# Learned estimates of DFT results for materials that may not exist

We ran ML-r2SCAN+D3 on amorphous Ge24Sb16As6Se54 (remark: a learned potential made the glass) and found that its E_form is -0.13 eV per atom. We ran ML-r2SCAN+rVV10 on a stack of two ScAgP2S6 monolayers (remark: this method failed a lab check) and found that its reversible work of separation per unit interface area is 0.242 J/m^2. We ran ML-r2SCAN on CaRh2Ga2 (space group P4/nmm) and found that its bulk elastic modulus is 115 GPa. We ran ML-HSE06 on Tl3WF6 (space group C2/m) and found that its estimated energy gap is 1.32 eV. When Rh (001) deposited on C-ended antiperovskite-type Ti3AlC (111) is calculated with ML-r2SCAN+rVV10 (remark: this method failed a lab check), the interfacial cleavage energy is 5.73 J/m^2. When C12H10ZnN6O3 (space group P-1) is calculated with ML-HSE06, the estimated energy gap is 4.04 eV. When the point defect V_O in ZnO (zinc oxide) (space group Fm-3m) is calculated with ML-DD-RSH-CAM (remark: further charges may be stable), the (1+/0) charge transition level above the VBM is 3.15 eV. We ran ML-r2SCAN with HSE06 band edges on CuTe deposited on SiGe (110) (remark: this method failed a lab check) and found that its electron Schottky barrier is 0.65 eV.